ML estimates (not calculations).

In2Ga4Ni15Mo10W5 in P3121 by ML-r2SCAN → total magnetic moment per atom 0.000 μB per atom
ordered W0.75Mo0.25Be in Imm2 by ML-r2SCAN → cohesive energy with SOC 5.62 eV per atom
Li2MnTi2S6 in P-31m by ML-r2SCAN → electron density-of-states effective mass 2.46 m0
a-Si0.364B0.382N0.255:H (45 at.% H, mass density 2.510 g cm⁻³) by ML-r²SCAN+rVV10 (remark: a learned potential made the glass; the potential biases the coordination) → average atomic coordination 4.3
YIn3Pd in P21/m by ML-r2SCAN → lowest principal unscreened plasma frequency 3.24 eV
K2Ni3PdAs4 in P-4m2 by ML-r2SCAN → total DOS at the Fermi energy 0.572 per eV per atom
KNiBr3 in P63/mmc by ML-r²SCAN+U+rVV10 shifted to the HSE06 gap → predicted optical absorption onset relative to Eg 0.177 eV
KEu(SO4)2 in P-1 by ML-r2SCAN → Pugh's ductility index (B/G) 1.79